A fitted model's guesses for possibly hypothetical materials (not calculations):

formula  symmetry  case  theory  result
Si4Rh3Ru  Pmmm  (001) surface  ML-r2SCAN meta-GGA  γ$_{surf}$ 1.18 J/m²
ordered Sr$_{0.5}$Ba$_{0.5}$O$_{2}$  P2/c  -  ML-r2SCAN meta-GGA  shear modulus μ 33.7 GPa